Surrogate-model predictions

B2 HoRh (110) on a monoclinic In2Ge2O7 (010) substrate | ML-predicted r2SCAN+rVV10 (remark: this method failed a lab check: work of separation) | ideal work of separation: 3 J/m2
Si-terminated V3Si (111) covered by NiAl (110) | ML-predicted r2SCAN+rVV10 (remark: this method has passed no lab check, and failed one on pairs that react) | ideal work of separation: 3.3 J/m2
tetragonal MnPd (001) on a cubic LaH2 (111) substrate | ML-predicted r2SCAN+rVV10 | ideal work of separation: 2.2 J/m2
orthorhombic Co2Si (101) on a B2 TiRe (111) substrate | ML-predicted r2SCAN+rVV10 | ideal work of separation: 5.2 J/m2
orthorhombic FeAl6 (111) on a B20 PdGa (100) substrate | ML-predicted r2SCAN+rVV10 | ideal work of separation: 2.6 J/m2
orthorhombic YAlO3 (100) on an orthorhombic antiperovskite Ba3GeO (010) substrate | ML-predicted r2SCAN+rVV10 | ideal work of separation: 1.3 J/m2
cubic LaMg (110) on a NiAs-type RhTe (10-10) substrate | ML-predicted r2SCAN+rVV10 | ideal work of separation: 2.5 J/m2
bcc Ra (110) on an orthorhombic AlGaN2 (100) [wurtzite (11-20)] substrate | ML-predicted r2SCAN+rVV10 (remark: this method failed a lab check: work of separation) | ideal work of separation: 1.3 J/m2